formula & space group & theory & elastic stiffness C12 [GPa] \\
\hline
Ca8Mg3Be3CoRh & R3m & ML-DFT-r2SCAN & 20 \\
BiPt$_5$Se$_3$ & Pc & ML-DFT-r2SCAN & 104 \\
Y$_8$GeS$_3$Se$_4$ & R$\bar{3}$m & ML-DFT-r2SCAN & 43 \\
Y$_4$Ni$_3$C$_2$ & P2/m & ML-DFT-r2SCAN & 64 \\
RhPtGaAl & Immm & ML-DFT-r2SCAN & 169 \\
ErIr2Al3 & P6/mmm & ML-DFT-r2SCAN & 103 \\
CaIrPdAu2 & P4/nmm & ML-DFT-r2SCAN & 102 \\
In2Sn3F8 & C2/c & ML-r2SCAN+rVV10 & 8 \\
VTi$_2$AlB$_4$ & Pmmm & ML-DFT-r2SCAN & 100 \\
Sc2CuAuO4 & P-6m2 & ML-DFT-r2SCAN & 79 \\
PdTeSe4 & C2/m & ML-r2SCAN+rVV10 & 23 \\
Zr$_4$AuMg$_3$ & Pmm2 & ML-DFT-r2SCAN & 69 \\
Hf$_4$Ge$_7$ & C222$_1$ & ML-DFT-r2SCAN & 62 \\
Pr$_2$AsP & R$\bar{3}$m & ML-DFT-r2SCAN & 37 \\
MnRhS$_4$ & P2$_1$/c & ML-r2SCAN+rVV10 & 62 \\
Ba$_6$Ca$_3$Hf & R$\bar{3}$m & ML-DFT-r2SCAN & 7 \\
RbSbSe$_2$ & P$\bar{1}$ & ML-r2SCAN+rVV10 & 12 \\
CH$_6$CoN$_{10}$ & P2$_1$/c & ML-r2SCAN+rVV10 & 19 \\
La$_2$Sn & P6$_3$/mmc & ML-DFT-r2SCAN & 37 \\
Zr2TaMn13Cu6 & P-6m2 & ML-DFT-r2SCAN & 54 \\
AgPuO$_4$ & P$\bar{1}$ & ML-DFT-r2SCAN & 63 \\
SrSi$_6$ & Cmcm & ML-DFT-r2SCAN & 43 \\
Ca$_2$W$_3$O$_8$ & P$\bar{1}$ & ML-r2SCAN+U & 97 \\
Ge$_4$O$_3$ & P2$_1$/m & ML-r2SCAN+rVV10 & 26 \\
LaCoAu & F$\bar{4}$3m & ML-r2SCAN+rVV10 & 63 \\
trisodium vanadate (Na$_3$VO$_4$) & Imm2 & ML-DFT-r2SCAN & 31 \\
Hf$_5$Ti$_5$Mn$_4$Ga$_3$Cu$_9$ & I4/mmm & ML-DFT-r2SCAN & 77 \\
CaLa$_2$Ag$_2$Si$_7$ & R$\bar{3}$m & ML-DFT-r2SCAN & 57 \\
Sn$_2$TaPt$_2$In$_3$ & C2/m & ML-DFT-r2SCAN & 74 \\
Ir$_3$Cu$_4$Fe$_2$ & C2/m & ML-DFT-r2SCAN & 182 \\
C$_{20}$H$_{13}$IO$_2$S & P$\bar{1}$ & ML-DFT-r2SCAN & 6 \\
Sr$_3$ZrCu$_4$ & P4/mmm & ML-DFT-r2SCAN & 30 \\